Machine-learning estimates for possibly hypothetical materials (not calculations):

When amorphous Si80Ga20 oxide is calculated with ML-r²SCAN (remark: a learned potential made the glass), the dielectric constant κ (static) is 4.58.
When amorphous Zr77Ba23 oxide is calculated with ML-r²SCAN (remark: a learned potential made the glass), the dielectric constant κ (static) is 20.2.
We ran ML-r²SCAN on amorphous B83Zr17 oxynitride with 37% N (remark: a learned potential made the glass) and found that its dielectric constant κ (static) is 7.05.
When amorphous Fe60Ta40 oxide is calculated with ML-r²SCAN (remark: a learned potential made the glass), the dielectric constant κ (static) is 17.2.
We ran ML-r²SCAN on amorphous Zr62Sr16Se22 (remark: a learned potential made the glass) and found that its dielectric constant κ (static) is 17.0.
When glassy Al–Ti–Sc–O (33.9 at.% Al, 3.1 at.% Ti, 2.4 at.% Sc and 60.6 at.% O) is calculated with ML-r²SCAN (remark: a learned potential made the glass), the dielectric constant κ (static) is 10.2.
When amorphous In45Ga34Co13Sn8 oxide is calculated with ML-r²SCAN (remark: a learned potential made the glass), the dielectric constant κ (static) is 14.4.
We ran ML-r²SCAN on amorphous Mg33Ge24Sb23Sn20 oxide (remark: a learned potential made the glass) and found that its dielectric constant κ (static) is 11.8.
We ran ML-r²SCAN on glassy AlAsSbSe (atomic ratio Al:As:Sb:Se = 45:25:8:22) (remark: a learned potential made the glass) and found that its dielectric constant κ (static) is 13.4.
When glassy SnGeTeSe (atomic ratio Sn:Ge:Te:Se = 4:14:29:53) is calculated with ML-r²SCAN (remark: a learned potential made the glass), the dielectric constant κ (static) is 14.9.
When glassy ScH (atomic ratio Sc:H = 63:37, ρ = 2.129 g/cm³) is calculated with ML-r²SCAN (remark: a learned potential made the glass), the dielectric constant κ (static) is 14.6.
When glassy Ga–Sn–Si–La–O (13.7 at.% Ga, 11.5 at.% Sn, 8.6 at.% Si, 2.2 at.% La and 64 at.% O) is calculated with ML-r²SCAN (remark: a learned potential made the glass), the dielectric constant κ (static) is 11.1.
When amorphous Zn70P15Si11W4 oxide is calculated with ML-r²SCAN (remark: a learned potential made the glass), the dielectric constant κ (static) is 10.1.
When amorphous Si50La33Mg13B4 oxide is calculated with ML-r²SCAN (remark: a learned potential made the glass), the dielectric constant κ (static) is 11.4.
We ran ML-r²SCAN on amorphous Fe64Ge29In7 oxide (remark: a learned potential made the glass) and found that its dielectric constant κ (static) is 12.0.
When glassy Zr–Al–Ba–O (20.2 at.% Zr, 12.5 at.% Al, 4 at.% Ba and 63.2 at.% O) is calculated with ML-r²SCAN (remark: a learned potential made the glass), the dielectric constant κ (static) is 16.9.
We ran ML-r²SCAN on glassy Si–B–Al–Y–O–N (26.4 at.% Si, 5.2 at.% B, 4.1 at.% Al, 1.5 at.% Y, 50.2 at.% O and 12.6 at.% N) (remark: a learned potential made the glass) and found that its dielectric constant κ (static) is 5.31.
When amorphous Al52Si19Y15La14 oxynitride with 26% N is calculated with ML-r²SCAN (remark: a learned potential made the glass), the dielectric constant κ (static) is 12.7.
When glassy SiCN:H (22 at.% Si, 17 at.% C, 11 at.% N and 50 at.% H, ρ = 2.481 g/cm³) is calculated with ML-r²SCAN (remark: a learned potential made the glass), the dielectric constant κ (static) is 7.21.
When glassy Si–Y–Ca–O–N (30.6 at.% Si, 6.4 at.% Y, 3.2 at.% Ca, 31.1 at.% O and 28.7 at.% N) is calculated with ML-r²SCAN (remark: a learned potential made the glass), the dielectric constant κ (static) is 9.4.
When glassy SiC0.389 (ρ = 2.384 g/cm³) is calculated with ML-r²SCAN (remark: a learned potential made the glass), the dielectric constant κ (static) is 17.0.
When glassy Al–B–Ba–Si–O (17.7 at.% Al, 8.9 at.% B, 7.7 at.% Ba, 6 at.% Si and 59.7 at.% O) is calculated with ML-r²SCAN (remark: a learned potential made the glass), the dielectric constant κ (static) is 7.7.
We ran ML-r²SCAN on glassy Ta–Al–O (18.8 at.% Ta, 13.6 at.% Al and 67.5 at.% O) (remark: a learned potential made the glass) and found that its dielectric constant κ (static) is 13.0.
We ran ML-r²SCAN on glassy Sr–Y–O–N (28.3 at.% Sr, 19.7 at.% Y, 40.6 at.% O and 11.5 at.% N) (remark: a learned potential made the glass) and found that its dielectric constant κ (static) is 16.9.
When glassy Hf–Zr–Al–Y–O–N (18.2 at.% Hf, 11.9 at.% Zr, 7.1 at.% Al, 2.4 at.% Y, 32.6 at.% O and 27.8 at.% N) is calculated with ML-r²SCAN (remark: a learned potential made the glass), the dielectric constant κ (static) is 23.1.
We ran ML-r²SCAN on amorphous Ge83Mg17 oxide (remark: a learned potential made the glass) and found that its dielectric constant κ (static) is 7.27.
When glassy Al–Zr–P–O (31.6 at.% Al, 3.4 at.% Zr, 3 at.% P and 61.9 at.% O) is calculated with ML-r²SCAN (remark: a learned potential made the glass), the dielectric constant κ (static) is 9.0.
When glassy Ti–Hf–O–N (24.3 at.% Ti, 14.3 at.% Hf, 29.4 at.% O and 31.9 at.% N) is calculated with ML-r²SCAN (remark: a learned potential made the glass), the dielectric constant κ (static) is 31.8.
We ran ML-r²SCAN on glassy B26.4Sc9.2Ga4.4O60 (remark: a learned potential made the glass) and found that its dielectric constant κ (static) is 7.32.
When glassy Al–B–O–N (31.1 at.% Al, 10.4 at.% B, 50.9 at.% O and 7.6 at.% N) is calculated with ML-r²SCAN (remark: a learned potential made the glass), the dielectric constant κ (static) is 7.6.
We ran ML-r²SCAN on glassy Al–Sn–La–Ge–O (14.9 at.% Al, 10.1 at.% Sn, 9 at.% La, 3.4 at.% Ge and 62.7 at.% O) (remark: a learned potential made the glass) and found that its dielectric constant κ (static) is 14.0.
We ran ML-r²SCAN on glassy Ta–Y–O (26.7 at.% Ta, 2.6 at.% Y and 70.7 at.% O) (remark: a learned potential made the glass) and found that its dielectric constant κ (static) is 18.9.